Rough figures, taken from calculations and perturbed at random.

When hafnium-site niobium next to hafnium-site strontium in monoclinic hafnium dioxide (P2_1/c, monoclinic) is treated with approximate r²SCAN, the triple acceptor level (-2/-3) above Ev is 3.6 eV.
The segregation energy relative to bulk silicon that approximate r²SCAN assigns to Sb in place of Ge or Si at the interface of Si on Si0.75Ge0.25(001) (0.83×10¹⁴ per cm²) (remark: the alloy is an ordered stand-in) is 0.1 eV.
The table lists the approximate r²SCAN migration barrier ΔEm in all three dimensions (upper limit) for N migration by the vacancy mechanism in Ga2O3 (C2/m, β-phase, on O's site, paired with a vacancy of O, charge +1) as 3.09 eV.
For a system consisting of AlP(110) covered by rhombohedral LaAlO3(10-14), the approximate r2SCAN+rVV10 with HSE06 band edges valence band offset (LaAlO3 relative to AlP) is -3.05 eV.
Q: What is the approximate r²SCAN max. ETS over solute jumps for Mg migration by the vacancy mechanism in In2O3 (Ia-3, bixbyite, on In's site, paired with a vacancy of In, charge -4) (remark: The guest and the vacancy have formal charges of one sign, so they may repel, and be kept together only by the definition)? A: 1.45 eV.
In the approximate r²SCAN description of arsenic-site sulfur next to gallium-site silicon in gallium monoarsenide, the donor level (+1/0) above Ev is 0.54 eV.
The approximate r2SCAN with HSE06 band edges data give the p-type barrier height for a largely disordered Zn3W/amorphous ZrO2 stack, interfacial oxygen 2 nm⁻² (remark: a learned potential made the glass; doubtful) as 3.4 eV.
Property: p-type barrier height; system: I41md NbAs(001) on P213 RuSi(100) (remark: this method failed a lab check: a barrier's change between two metals on one substrate); approximate r2SCAN+rVV10 with HSE06 band edges value: about 0.3 eV.
For Ge on Zr's site next to a vacancy of Zr in monoclinic ZrO2 (P21/c) (remark: the host may rearrange around Ge_Zr–v_Zr(0)), the metastable acceptor level (0/-1) below Ec at the approximate HSE06 level of theory is about 3.5 eV.
For zirconium-vacancy-assisted migration of zirconium-site manganese in zirconium(III) nitride (Fm-3m, cubic, rock-salt) (remark: The lowest form has the vacancy as far from the guest as the definition allows, so they may repel, and be kept together only by the definition), approximate r²SCAN gives the 3D migration barrier as about 3.46 eV.
The migration barrier ΔEm in all three dimensions (upper limit) that approximate r²SCAN assigns to oxygen-vacancy-assisted migration of oxygen-site nitrogen in beryllium monoxide (P6_3mc, hexagonal, wurtzite, 1+ charge state) is about 2.78 eV.
Here the binding energy of the complex (neutral defects, positive means attraction) for Re on Mo's site next to Se on S's site in 2H-MoS2 (P63/mmc) (remark: the donor level of Re_Mo is probably too deep) is given by approximate HSE06 as 0.4 eV.
The entry for zirconium-site niobium next to a native oxygen interstitial in monoclinic zirconium oxide (remark: Nb_Zr–O_i(-3) is lower with its parts further apart; the host may rearrange around Nb_Zr–O_i(-3)) records the approximate r²SCAN triple acceptor level (-2/-3) above Ev as 3.5 eV.
Entry for a native oxygen interstitial next to a native oxygen interstitial in ordered Hf0.5Zr0.5O2 (Pc, monoclinic, ordered alloy phase): approximate r²SCAN metastable double acceptor level (-1/-2) above Ev = about 1.02 eV.
